# A fitted model's guesses (not calculations)

We ran ML-r²SCAN and r²SCAN+rVV10 on SnGeP4N8 in Pc and found that its low-frequency dielectric constant is 14.2.